| compound | symmetry | theory | static dielectric constant κ |
|---|---|---|---|
| orthorhombic TiDy2O5 | - | ML-r2SCAN+U, with HSE06's ε∞ | 14.6 |
| MnNi6O8 | Fm-3m, No. 225 | ML-r2SCAN | 11.0 |
| Hg6Tl4Mg3BaSe16 | P4mm, No. 99 | ML-r2SCAN and r2SCAN+rVV10 | 19.3 |
| RuBa2PoO6 | R3m, No. 160 | ML-HSE06 | 39.6 |